Estimates, from a fitted model

For each compound: ML-estimated band gap [electron volts]; ML-estimated modulus of rigidity [GPa]; ML-estimated formation energy [eV/at.]; ML-estimated coefficient of thermal conductivity [W/(cm K)]; ML-estimated Debye temperature Θ_D [K]
Cu(HS)2 2.29, 14.6, -0.22, 0.0346, 289
Nb2Cu0.04Tl3.96S11 1.72, 10.5, -0.55, 0.0084, 164
Mg3Tl(BS3)3 3.11, 20.0, -0.93, 0.0164, 297
SbSF 2.44, 15.6, -1.20, 0.0172, 211
ZrSSe0.03Te0.97 0.64, 21.9, -1.41, 0.0292, 219
Dy3Ta6RuAl3O26 2.53, 85, -3.21, 0.0219, 466
Ti3Ni2.85Pt0.15Sb4 0.13, 65, -0.60, 0.0406, 353
NaTaGeO4.4S0.6 3.31, 38.2, -2.32, 0.0158, 365
Ti3As2H6O3 1.30, 31.6, -1.19, 0.0282, 389
Tl2ZrSi3O9 4.72, 41.4, -2.79, 0.0163, 385
Mg0.1Cd0.9O 2.70, 39.2, -1.47, 0.0493, 323
K0.99Tl0.01EuPSe4 1.93, 10.5, -1.17, 0.0097, 163
Sr0.6Ca1.4BaMoO6 2.84, 53, -2.92, 0.0168, 398
Ba4TeBr6 4.24, 13.7, -2.46, 0.0070, 167
Mo0.4Sn0.6Se2 0.70, 19.9, -0.44, 0.0240, 190
ordered TlSe0.5S1.5 1.69, 11.5, -0.21, 0.0061, 152
CsNb3Te2O12 3.49, 36.0, -2.25, 0.0133, 316
P-1 Bi2Zn3PtO8 1.92, 41.8, -1.35, 0.0158, 313
Y4Lu2Al2Sb2O15 3.90, 58, -3.30, 0.0175, 415
LaZn2.94Cd0.06P3 0.42, 41.2, -0.73, 0.0255, 342
La8Rh2S15 1.45, 36.1, -2.08, 0.0121, 297
AgAl0.25In0.75S4Sn 1.75, 21.1, -0.61, 0.0084, 229
Zn1.47La0.53FeSbO6 2.15, 71, -2.04, 0.0371, 493
Cs10Mg2Ga7AgSe18 2.44, 10.2, -1.19, 0.00468, 152
PdMgErSe3 1.36, 24.0, -1.40, 0.0134, 218
Cd2YVO6 3.09, 42.8, -2.43, 0.0246, 377
NaH0.06F0.94 10.60, 28.5, -2.89, 0.100, 478
Ag2CdSiS4 2.72, 17.5, -0.57, 0.0056, 230
Sc0.98Y0.02H3 2.32, 57, -0.53, 0.084, 690
KPGeS5 2.99, 11.2, -0.71, 0.0143, 234
Ga1.44Sb0.56Se0.003 0.63, 28.1, -0.07, 0.117, 232
Mo0.65W0.35S2 2.00, 40.5, -0.96, 0.76, 289